Estimated by a model fitted to DFT

| crystal | theory | separation work [J/m2] |
|---|---|---|
| film of fcc Au(111) on cubic AuZn(111) | ML-predicted r2SCAN+rVV10 | 2.16 |